Surrogate-model predictions

Task: estimate the estimated r2SCAN+rVV10 result for Pnma Sb2Se3(100) on P-4m2 AlInAs2(100) [zincblende (110)].
Answer: work of separation (WoS) 0.45 J/m²

Task: estimate the estimated r2SCAN+rVV10 result for Ti$_{5}$Te$_{4}$(100) [I4/m] on a HfO$_{2}$(100) [P4$_{2}$/nmc] substrate (remark: this method failed a lab check: work of separation).
Answer: work of separation (WoS) 0.84 J/m²

Task: estimate the estimated r2SCAN+rVV10 result for W(110)/Al-terminated AlB$_{2}$(0001) (remark: this method has passed no lab check, and failed one on pairs that react).
Answer: interfacial cleavage energy 4.87 J/m²

Task: estimate the estimated r2SCAN+rVV10 result for Cu$_{3}$Au(100) [Pm-3m] on a VIr$_{3}$(100) [Pm-3m] substrate.
Answer: work of separation (WoS) 5.58 J/m²